Surrogate-model predictions

interface between Mg(0001) and TaN-terminated ε-Fe2N-type Ta₂N(10−11) by surrogate r2SCAN+rVV10 (remark: this method has passed no lab check, and failed one on pairs that react) → work of separation 1.99 J/m²
P-3m1 Sb₂Te(0001)/Fm-3m Pb(111) junction by surrogate r2SCAN+rVV10 → work of separation 0.53 J/m²